Output of a DFT surrogate for materials that may not exist (not first-principles results).

Bi2Se3 monolayer/As (0001) | ML-r2SCAN+rVV10 | rigid work of separation: 0.3 J/m²
phosphorene monolayer/Fe (110) | ML-r2SCAN+rVV10 | rigid work of separation: 3.9 J/m²